These calculated values have been blurred a little, so none is exact

approximate HSE06 predicts that a Re–vacancy defect pair (Re_W–Va_W) in 2H-WSe₂ (P6₃/mmc) (remark: the donor level of Re_W is probably too deep) has a binding energy of the complex for Re_W⁺¹ + Va_W⁻² ⇌ (Re_W-Va_W)⁻¹ (energy cost of separating the pair) of 0.82 eV. approximate HSE06 gives Al on Si's site next to Hf on Si's site in α-quartz SiO2 (P3221) (remark: the host may rearrange around Al_Si–Hf_Si(+1)) a (+1/0) defect level above the top of the valence band of 0.1 eV.